GaCuTaO6 [No. 102] | ML-r2SCAN meta-GGA | hole effective mass: 1.71 m_e
NaCa3Hg2Au2 [No. 162] | ML-r2SCAN meta-GGA | G: 14.7 GPa
6H-SiC(000-1) contacted by LaH2 | ML-r2SCAN with HSE06 band edges (remark: this method failed a lab check) | electron Schottky barrier: 1.94 eV
NdCo2P2 [I4/mmm], (102) surface | ML-r2SCAN+rVV10 | surface energy σ: 1.61 J m⁻²
SiO2/HfO2 (amorphous, oxide dipole layer with Pb/Y = 75/25) | ML-r2SCAN meta-GGA (remark: a learned potential made the glass; this method failed a lab check; the HfO2 is largely crystalline) | ΔVt: -0.797 V
Y2Ti3O9 [Fdd2], carriers: electrons | ML-HSE06 with spin-orbit coupling where it matters, over all directions | electron effective mass m*: 1.55 m_e
Nb2Al2GaCoO12 [No. 2] | ML-r2SCAN meta-GGA | static εr: 26.9
ordered CdTe0.75Se0.25 [No. 215], Li at the Cd position | ML-HSE06 hybrid DFT (remark: further charges may be stable) | transition level ε(0/−) measured from the VBM: 0.06 eV